# Values estimated by a neural network for possibly hypothetical materials

Nd2O2S in P-3m1, (10-11) surface, from the bulk band edges by ML-HSE06 (remark: 4f levels left out) → ionisation energy 5.93 eV
ZnAg<sub>2</sub>SiSe<sub>4</sub> in I-42m, (1 0 1) slab, from the bulk band edges by ML-HSE06 → ionisation energy 5.93 eV
CdBiSe<sub>2</sub>Br in C2/m, (1 0 1) slab, from the bulk band edges by ML-HSE06 → ionisation energy 6.24 eV
SrCa2P2 in P-3m1, (10-12) surface, from the bulk band edges by ML-r2SCAN+rVV10 → ionisation energy 3.72 eV